Machine-learning estimates, not calculations

K$_3$AuO(100) [Pm$\bar{3}$m] with a HfN(100) [Fm$\bar{3}$m] overlayer / ML-r2SCAN+rVV10 (remark: this method failed a lab check: work of separation) / work of separation 0.61 J/m2
LaZn(110) [Pm$\bar{3}$m] with a PdSi(011) [Pnma] overlayer / ML-r2SCAN+rVV10 / work of separation 2.62 J/m2
Zr$_2$Ni(110) [I4/mcm] with a Ti$_5$Se$_4$(110) [I4/m] overlayer / ML-r2SCAN+rVV10 / work of separation 2.05 J/m2
Na$_2$S(111) [Fm$\bar{3}$m] with an Ag$_2$BaGeS$_4$(110) [I$\bar{4}$2m] overlayer / ML-r2SCAN+rVV10 / work of separation 0.74 J/m2
Pt(111) [Fm$\bar{3}$m] with a Nb$_5$Si$_3$(110) [I4/mcm] overlayer / ML-r2SCAN+rVV10 / work of separation 5.16 J/m2
SrO(100) [Fm$\bar{3}$m] with a Co$_2$FeAl(100) [Fm$\bar{3}$m] overlayer / ML-r2SCAN+rVV10 (remark: this method failed a lab check: work of separation) / work of separation 0.71 J/m2
Sr$_2$NI(0001) [R$\bar{3}$m] with a LaOF(100) [P4/nmm] overlayer / ML-r2SCAN+rVV10 / work of separation 0.21 J/m2
Si(111) [Fd$\bar{3}$m] with a Pt(100) [Fm$\bar{3}$m] overlayer / ML-r2SCAN+rVV10 (remark: this method failed a lab check: work of separation) / work of separation 4.36 J/m2